A fitted model's guesses for materials that may not exist (not simulated directly)

[ML-r²SCAN] NaMg₆InS₈ (Fm-3m, #225): highest polar LO phonon frequency = 370 cm-1